Machine-learning estimates, not calculations

Formula  Theory  Remark  Work of separation [J/m²]
I4/mcm dicobalt boride (101)/I4/mmm calcium peroxide (001)  estimated r2SCAN+rVV10  this method failed a lab check: work of separation  3.59
Pnma PbBr2(100) on Ia-3 AgSbF6(100)  estimated r2SCAN+rVV10  -  0.33
Fd-3m ZrW2(111) on C2/m MgV2O6(001)  estimated r2SCAN+rVV10  this method failed a lab check: work of separation  3.46
Fm-3m TiC(100) on P-3m1 BaMg2P2(0001)  estimated r2SCAN+rVV10  this method failed a lab check: work of separation  1.28
Cmc2₁ bismuth metasilicate (100)/F4̄3m SiGe (110)  estimated r2SCAN+rVV10  -  2.08
Fm3̄m iridium (111)/Pm3̄m PrCd (100)  estimated r2SCAN+rVV10  -  4.25
P6₃/mmc Ti₂AlN (0001)/Pnma trinickel boride (010)  estimated r2SCAN+rVV10  -  5.83
Pm-3m AuZn(110) on I4/mmm MoSi2(001)  estimated r2SCAN+rVV10  -  2.19
R3̄m strontium nitride iodide (0001)/Pnnm osmium diphosphide (010)  estimated r2SCAN+rVV10  -  0.42
P63/mmc ZrNi3(0001) on Pm-3m RbCaF3(100)  estimated r2SCAN+rVV10  this method failed a lab check: work of separation  1.07
C222₁ Y₃TaO₇ (110)/R3̄m yttrium oxyfluoride (0001)  estimated r2SCAN+rVV10  -  1.75
Pnma titanium monosilicide (001)/Fm3̄m zirconia (111)  estimated r2SCAN+rVV10  this method failed a lab check: work of separation  1.72
P6₃/mmc Pt₂Si₃ (0001)/Fm3̄m barium oxide (100)  estimated r2SCAN+rVV10  this method failed a lab check: work of separation  1.49
P6₃/mmc vanadium aluminum carbide (0001)/Pm3̄m cesium bromide (100)  estimated r2SCAN+rVV10  this method failed a lab check: work of separation  0.85
P4₂/nmc Nb₄O₅ (101)/P3̄m1 discandium carbide (101̄0)  estimated r2SCAN+rVV10  -  2.56
R3̄m yttrium oxyfluoride (011̄2)/R3̄m RbDyO₂ (101̄4)  estimated r2SCAN+rVV10  -  1.03